Compound; Method; Remark; Formation energy per atom (E_form) [eV atom⁻¹]
glassy Hf0.92Zr0.08O1.02N0.65; ML-r²SCAN+rVV10; a learned potential made the glass; -2.91
amorphous Si72P12B11Y5 oxide; ML-r²SCAN+rVV10; a learned potential made the glass; -2.88
glassy Ge9Sb14Te28S49 (at.%); ML-r²SCAN+rVV10; a learned potential made the glass; -0.09
melt-quenched amorphous Fe69B11P20 (at.%); ML-r2SCAN meta-GGA; a learned potential made the glass; -0.10